ML-r2SCAN predicts that ScAs3S6 [P3] has a predicted band gap E_g of 1.46 eV. ML-r2SCAN predicts that SnIn4ZnMg2 [I4/mmm] has a predicted band gap E_g of 0.00 eV. ML-r2SCAN predicts that Co7Sr8At7H2O44 [P21] has a predicted band gap E_g of 0.88 eV. ML-r2SCAN+U predicts that Re3Ti5Ca8O24 [P-1] has a predicted band gap E_g of 0.63 eV. ML-r2SCAN gives Ca4Pd2InAu [R-3m] a predicted band gap E_g of 0.00 eV. ML-r2SCAN predicts that Al2GaMgBa [Imm2] has a predicted band gap E_g of 0.00 eV. ML-r2SCAN gives Rh5Sc3 [Cmmm] a predicted band gap E_g of 0.00 eV. ML-r2SCAN gives PaBi2C4S2 [Cm] a predicted band gap E_g of 0.00 eV.